Estimates for ideal, clean interfaces

TaB (111)/BaAu2P4 (111) by estimated r2SCAN+rVV10 (remark: this method failed a lab check: work of separation) => ideal work of separation (W_sep) 2.12 J m-2
K (100)/KF (100) by estimated r2SCAN+rVV10 (remark: this method failed a lab check: work of separation) => ideal work of separation (W_sep) 0.16 J m-2
Im-3m K(100) on P213 RuSi(100) by estimated r2SCAN+rVV10 (remark: this method failed a lab check: work of separation) => ideal work of separation (W_sep) 1.22 J m-2
Cu2CdGeSe4 (001)/LaLuO3 (100) by estimated r2SCAN+rVV10 => ideal work of separation (W_sep) 0.76 J m-2
Pm-3m Ni3Si(111) on I41/amd BaCu2O2(001) by estimated r2SCAN+rVV10 (remark: this method failed a lab check: work of separation) => ideal work of separation (W_sep) 1.3 J m-2
Hf3Te2 (001)/TiC (100) by estimated r2SCAN+rVV10 => ideal work of separation (W_sep) 0.43 J m-2
BaSnF6 (11-20)/PrCuS2 (001) by estimated r2SCAN+rVV10 => ideal work of separation (W_sep) 0.59 J m-2
GaAsO4 (01-12)/HoN (100) by estimated r2SCAN+rVV10 => ideal work of separation (W_sep) 1.41 J m-2
NbPd3 (001)/Ta2O5 (110) by estimated r2SCAN+rVV10 (remark: this method failed a lab check: work of separation) => ideal work of separation (W_sep) 1.93 J m-2
PtCoO2 (01-12)/ScPtSb (110) by estimated r2SCAN+rVV10 (remark: this method failed a lab check: work of separation) => ideal work of separation (W_sep) 2.77 J m-2
TaN (10-11) (P-62m)/KMgH3 (110) by estimated r2SCAN+rVV10 (remark: this method failed a lab check: work of separation) => ideal work of separation (W_sep) 1.73 J m-2
NbAs (001)/Nb (111) by estimated r2SCAN+rVV10 => ideal work of separation (W_sep) 4.64 J m-2
zinc-blende BN (110)/Cu3AsS4 (010) by estimated r2SCAN+rVV10 => ideal work of separation (W_sep) 0.45 J m-2
TmMg (100)/rhombohedral MoS2 (0001) by estimated r2SCAN+rVV10 (remark: this method failed a lab check: work of separation) => ideal work of separation (W_sep) 1.89 J m-2
Li(110) on Ta2Si(101) (CuAl2 structure) by estimated r2SCAN+rVV10 (remark: this method has passed no lab check, and failed one on pairs that react) => separation work 2 J m-2
C2/m NbAs2(001) on Ia-3 La2O3(110) by estimated r2SCAN+rVV10 (remark: this method failed a lab check: work of separation) => ideal work of separation (W_sep) 1.32 J m-2
MgAg (111)/ZnSe (111)A by estimated r2SCAN+rVV10 (remark: this method failed a lab check: work of separation) => ideal work of separation (W_sep) 1.31 J m-2
CaUO4 (01-12)/SrP (10-10) by estimated r2SCAN+rVV10 => ideal work of separation (W_sep) 1.67 J m-2
RuAl(110) on LiGaO2(010) (β-NaFeO2 structure) by estimated r2SCAN+rVV10 (remark: this method failed a lab check: a work of adhesion's change between two substrates) => separation work 1.93 J m-2
FeAs2 (101)/Ba3TiS5 (001) by estimated r2SCAN+rVV10 => ideal work of separation (W_sep) 0.92 J m-2
YGe3 (001)/NiAs (10-11) by estimated r2SCAN+rVV10 => ideal work of separation (W_sep) 2.11 J m-2
NiAl (110)/SrBi2Ta2O9 (110) by estimated r2SCAN+rVV10 (remark: this method failed a lab check: work of separation) => ideal work of separation (W_sep) 1.04 J m-2
t-ZrO2 (101)/SbI3 (0001) by estimated r2SCAN+rVV10 => ideal work of separation (W_sep) 0.41 J m-2
Bi4Si3O12 (100)/GeAsSe (001) by estimated r2SCAN+rVV10 => ideal work of separation (W_sep) 0.23 J m-2